{"compound": "LaTm6Al9Pd16", "space_group": "Pm, no. 6", "method": "ML-r2SCAN, quasi-harmonic to first order", "mean linear thermal expansion at 300 K by r2SCAN [10⁻⁶/K]": 12}